ML-HSE06 with spin–orbit coupling gives the In0.25Al0.1875Ga0.5625As/In0.125Al0.625Ga0.25P interface (substrate: Si(001)) (remark: this method failed a lab check) a VBM of the first layer relative to the second layer of 0.94 eV.

ML-r2SCAN+rVV10 predicts that Re(0001) on Sc-ended ScB2(0001) (aluminium diboride structure) (remark: this method failed a lab check) has an ideal work of separation (W_sep) of 4.12 J/m^2.

ML-DFT-r2SCAN predicts that Ru2Si3 (Pbcn) has an estimated E_gap of 0.71 eV.

ML-DFT-r2SCAN gives tetragonal Sr2AlSbO5 (P4/nmm, #129) an electron band mass of 0.60 mₑ.

ML-r2SCAN on a learned potential's paths gives P vacancy hopping in cubic AlTi3P4 (Pm-3m, #221) (path: the easiest) a migration barrier of 1.87 eV.

ML-r2SCAN+rVV10 predicts that Bi2Cu2O5 (C2/m) has a hole effective mass m_h* of 2.01 mₑ.

ML-DFT-r2SCAN predicts that orthorhombic MgGeN2 (magnesium germanium nitride) (Pna2_1, #33) has an average linear thermal expansion coefficient at 300 K of 4.2 ppm/°C.

ML-r2SCAN+rVV10 with HSE06 band edges gives the interface between Re (0001) and layered boron nitride-type BN (0001) a Schottky barrier Φ_n of 2.82 eV.

ML-r2SCAN+rVV10 predicts that Ni(111) on MgCO3(10−14) (calcite structure) (remark: this method failed a lab check) has an ideal work of separation (W_sep) of 0.63 J/m^2.

an ML model of the study of a defect (r2SCAN+rVV10, against HSE06's band edges) gives interstitial H in RhSbTe (P213) (remark: further charges may be stable) an E_f(defect) at E_F = (E_V + E_C)/2 for the most favorable chemical potentials of 1.18 eV.

ML-DFT-r2SCAN predicts that tetragonal CaSmCuO3Cl (P4/nmm, #129) (T = 300 K) has a lattice thermal conductivity κ_pure of isotopically pure material of 3.3 W m⁻¹ K⁻¹.

ML-DFT-r2SCAN predicts that rhombohedral Sc2CuRu3(12-32) surface (R-3m, #166) has a specific surface energy of 2.17 J/m^2.